About these data: all values are estimated by a machine-learned model of the named method and are neither calculated nor measured. Some random noise has been added.

If surrogate HSE06 is used for a defect pair in Al2O3 (C2/m) with Ba at a site normally held by Al next to Y occupying one Al site, the resulting defect binding energy (pair and separate parts all uncharged, positive means bound) is 0.34 eV.
When the nearest-neighbour configuration of Cr at an interstitial site and Re on the In sublattice in In0.5Ga0.5As, with In and Ga in alternate (001) planes (the real alloy is mostly random) is treated with surrogate HSE06, the neutral-pair binding energy (positive when the pair is more stable than its separate neutral parts) is 1.58 eV.
For a complex of a single Zn atom replacing Sc and an extra Ta atom between lattice sites at nearest-neighbour separation in Sc2O3, the binding energy (cost of moving the two defects far apart, all species neutral) at the surrogate HSE06 level of theory is 5.0 eV.
Entry for a defect pair in monolayer WSe2 with a single Hf atom replacing W next to substitutional Ti on the W site: surrogate HSE06 pair dissociation energy (energy needed to split the neutral pair into isolated neutral defects) = about 0.9 eV.
Evaluating the defect-pair binding energy for the 1NN complex of one vanadium atom in place of a host In atom with interstitial F in bixbyite In2O3 (remark: all defects neutral) with surrogate HSE06 gives about 2.7 eV.
We consider one S atom in place of a host O atom with interstitial Pd as its nearest neighbour in Hf0.5Zr0.5O2 in hafnia's polar orthorhombic form, with Hf and Zr in alternate (001) planes (remark: all defects neutral), for which the surrogate HSE06 defect-pair binding energy is about 0.59 eV.
Note that the surrogate HSE06 binding energy (energy released when two neutral defects form a neutral pair) for one Li atom in place of a host Ga atom immediately neighbouring H substituting for P in GaP is about 2.0 eV.
Within surrogate HSE06, the association energy (energy released on pairing, with all species neutral) for the Si_S substitutional defect as a nearest neighbour of a single N atom replacing S in bulk 2H-WS2 comes to 0.4 eV.
